formula & functional & remark & estimated Tauc gap energy E$_T$ [eV] \\
\hline
glassy Ge-doped Al$_2$O$_3$ (23 cation % Ge) & ML-r²SCAN with HSE06's shift & a learned potential made the glass; this method failed a lab check & 4.77 \\